YF$_{3}$(001)–Al$_{3}$Sc(111) interface by ML-r2SCAN+rVV10 with HSE06 band edges -> n-SBH 3.48 eV
Sr-terminated SrHfO$_{3}$(101)–Bi(0001) interface by ML-r2SCAN+rVV10 with HSE06 band edges -> n-SBH 3.53 eV
LaGaO$_{3}$(120)–Ir(001) interface by ML-r2SCAN+rVV10 with HSE06 band edges -> n-SBH 2.82 eV
Ni(111) on WO3(−101) (monoclinic tungsten trioxide structure) by ML-r2SCAN+rVV10 with HSE06 band edges -> n-SBH 0.00 eV
SrHfO$_{3}$(001)–Cu$_{3}$Au(111) interface by ML-r2SCAN+rVV10 with HSE06 band edges -> n-SBH 2.31 eV
Zn(0001) on LaPO4(001) (monazite structure) by ML-r2SCAN+rVV10 with HSE06 band edges -> n-SBH 2.97 eV
CdF$_{2}$(110)–Rh(001) interface by ML-r2SCAN+rVV10 with HSE06 band edges -> n-SBH 0.87 eV
K(110) on YF3(010) (β-YF3 structure) by ML-r2SCAN+rVV10 with HSE06 band edges -> n-SBH 1.89 eV
Cd(0001) on KBr(001) (rock salt structure) by ML-r2SCAN+rVV10 with HSE06 band edges -> n-SBH 2.37 eV
4H-structured SiC(11$\bar{2}$0)–RuAl(110) interface by ML-r2SCAN+rVV10 with HSE06 band edges -> n-SBH 1.63 eV
bixbyite-structured In$_{2}$O$_{3}$(110)–Fe(110) interface by ML-r2SCAN+rVV10 with HSE06 band edges -> n-SBH -0.45 eV
TiAl(101) on YVO4(110) (zircon structure) by ML-r2SCAN+rVV10 with HSE06 band edges -> n-SBH 0.30 eV
BaO(001)–Y(0001) interface by ML-r2SCAN+rVV10 with HSE06 band edges -> n-SBH -0.07 eV
In(101) on PbO(001) (litharge structure) by ML-r2SCAN+rVV10 with HSE06 band edges -> n-SBH 0.74 eV
LaOCl(001)–CuPd(110) interface by ML-r2SCAN+rVV10 with HSE06 band edges -> n-SBH 1.97 eV
Y$_{2}$O$_{3}$(110)–Pt(001) interface by ML-r2SCAN+rVV10 with HSE06 band edges -> n-SBH 2.96 eV
Mo(110) on SnO(001) (litharge structure) by ML-r2SCAN+rVV10 with HSE06 band edges -> n-SBH -0.12 eV
YTaO$_{4}$(010)–Ag(111) interface by ML-r2SCAN+rVV10 with HSE06 band edges -> n-SBH 1.19 eV
KBr(110)–Cr(110) interface by ML-r2SCAN+rVV10 with HSE06 band edges -> n-SBH 1.34 eV
TiN(001) on CaMoO4(001) (scheelite structure) by ML-r2SCAN+rVV10 with HSE06 band edges -> n-SBH 0.34 eV
Mg(0001) on TiO2(110) (brookite structure) by ML-r2SCAN+rVV10 with HSE06 band edges -> n-SBH 0.24 eV
In(101) on MgWO4(010) (wolframite structure) by ML-r2SCAN+rVV10 with HSE06 band edges -> n-SBH 0.68 eV
MgO(110)–Ga(010) interface by ML-r2SCAN+rVV10 with HSE06 band edges -> n-SBH 2.72 eV
BaO(110)–Al$_{3}$Sc(111) interface by ML-r2SCAN+rVV10 with HSE06 band edges -> n-SBH 0.09 eV